InGaP2 [P-4m2], V_{P} center by ML-DD-RSH-CAM (remark: further charges may be stable) -> (+1/0) thermodynamic transition level above the valence band edge 1.23 eV
InAlN2 [Pna2_1], H_{i} center by ML-r2SCAN with HSE06 band edges (remark: further charges may be stable) -> (+1/0) thermodynamic transition level above the valence band edge 2.73 eV
AlN [F-43m], Ga_{N} center by ML-r2SCAN with HSE06 band edges (remark: further charges may be stable) -> (+1/0) thermodynamic transition level above the valence band edge 3.09 eV
Mg3ScN3 [P4/mmm], Ir_{Mg} center by ML-r2SCAN with HSE06 band edges (remark: further charges may be stable) -> (+1/0) thermodynamic transition level above the valence band edge 0.81 eV
PbTiO3 (lead titanate) [I4/m], Ho dopant on a Pb site by ML-DFT-HSE06 (remark: further charges may be stable; 4f levels left out) -> (+1/0) thermodynamic transition level above the valence band edge 3.29 eV
AgGaSe2 [I-42d], interstitial Ag by ML-DFT-HSE06 (remark: further charges may be stable) -> (+1/0) thermodynamic transition level above the valence band edge 1.43 eV
BeCN2 [I-4m2], O on N's site by ML-r2SCAN with HSE06 band edges (remark: further charges may be stable) -> (+1/0) thermodynamic transition level above the valence band edge 2.65 eV
AgInTeS [Cc], I_{S} center by ML-DFT-HSE06 (remark: further charges may be stable) -> (+1/0) thermodynamic transition level above the valence band edge 1.15 eV
Ca2InAlF8 [P2/m], V_{Ca} center by ML-DFT-HSE06 (remark: further charges may be stable) -> (+1/0) thermodynamic transition level above the valence band edge 0.44 eV
Pb2P2O7 [P-1], O_{i} center by ML-r2SCAN with HSE06 band edges (remark: further charges may be stable) -> (+1/0) thermodynamic transition level above the valence band edge 1.01 eV
FeAsS [P21/c], Br on S's site by ML-r2SCAN with HSE06 band edges (remark: further charges may be stable) -> (+1/0) thermodynamic transition level above the valence band edge 0.71 eV
TiO2 [R-3m], F_{O} center by ML-DFT-HSE06 (remark: further charges may be stable) -> (+1/0) thermodynamic transition level above the valence band edge 3.69 eV
Mg3ZnS4 [P-43m], Al_{Zn} center by ML-DFT-HSE06 (remark: further charges may be stable) -> (+1/0) thermodynamic transition level above the valence band edge 4.03 eV
IrAsS [Pbca], F_{S} center by ML-r2SCAN with HSE06 band edges (remark: further charges may be stable) -> (+1/0) thermodynamic transition level above the valence band edge 1.53 eV
RaCO3 [Pnma], V_{O} center by ML-DFT-HSE06 (remark: further charges may be stable) -> (+1/0) thermodynamic transition level above the valence band edge 2.49 eV
Cu2HgSiTe4 [I-42m], F on Te's site by ML-DFT-HSE06 (remark: further charges may be stable) -> (+1/0) thermodynamic transition level above the valence band edge 0.80 eV
NiTi2O5 [Pnma], V_{Ti} center by ML-r2SCAN with HSE06 band edges (remark: further charges may be stable) -> (+1/0) thermodynamic transition level above the valence band edge 0.95 eV
KTlO2 [R-3m], H_{i} center by ML-DFT-HSE06 (remark: further charges may be stable) -> (+1/0) thermodynamic transition level above the valence band edge 2.08 eV
YN [Fm-3m], S_{N} center by ML-DFT-HSE06 (remark: further charges may be stable) -> (+1/0) thermodynamic transition level above the valence band edge 1.05 eV
NaLaSe2 [R-3m], V_{Se} center by ML-r2SCAN+rVV10 with HSE06 band edges (remark: further charges may be stable) -> (+1/0) thermodynamic transition level above the valence band edge 2.60 eV
RbCu2NbTe4 [Ama2], Zn_{Cu} center by ML-DFT-HSE06 (remark: further charges may be stable) -> (+1/0) thermodynamic transition level above the valence band edge 1.01 eV
PZT 50/50 (Pb2ZrTiO6) [No. 160], holmium-for-lead substitution by ML-DFT-HSE06 (remark: further charges may be stable; 4f levels left out) -> (+1/0) thermodynamic transition level above the valence band edge 3.29 eV
CdSb2O6 [C2/m], In_{Sb} center by ML-DFT-HSE06 (remark: further charges may be stable) -> (+1/0) thermodynamic transition level above the valence band edge 0.49 eV
ZnSiTeO6 [P-1], Si_{i} center by ML-DD-RSH-CAM (remark: further charges may be stable) -> (+1/0) thermodynamic transition level above the valence band edge 5.03 eV
Ba2SrWO6 [C2/m], La_{Ba} center by ML-r2SCAN with HSE06 band edges (remark: further charges may be stable) -> (+1/0) thermodynamic transition level above the valence band edge 3.81 eV
LaNbO4 [I41/a], interstitial O by ML-r2SCAN with HSE06 band edges (remark: further charges may be stable) -> (+1/0) thermodynamic transition level above the valence band edge 1.02 eV
In3GaO6 [Ia-3], N on O's site by ML-DFT-HSE06 (remark: further charges may be stable) -> (+1/0) thermodynamic transition level above the valence band edge 1.18 eV
TlBO2 [I-42d], O_{i} center by ML-r2SCAN with HSE06 band edges (remark: further charges may be stable) -> (+1/0) thermodynamic transition level above the valence band edge 0.68 eV
ZrSnF6 [P2/c], S on F's site by ML-DFT-HSE06 (remark: further charges may be stable) -> (+1/0) thermodynamic transition level above the valence band edge 1.80 eV
MgCr2Se4 [Fd-3m], Cr_{Se} center by ML-DFT-HSE06 (remark: further charges may be stable) -> (+1/0) thermodynamic transition level above the valence band edge 0.75 eV
antifluorite Mg2C, F_{C} center by ML-r2SCAN with HSE06 band edges (remark: further charges may be stable) -> (+1/0) thermodynamic transition level above the valence band edge 1.38 eV